formula; symmetry; functional; result
tetragonal Hf-Ni-Cr compound Hf2Ni2Cr; P4/mbm, tetragonal; ML-r²SCAN; plasmonic quality −ε1/ε2 at 633 nm 0.08
rhombohedral rubidium lanthanum cerium selenide Rb4La3CeSe8; R-3m, rhombohedral; ML-r2SCAN+rVV10 shifted to the HSE06 gap; refractive index at long wavelengths 2.05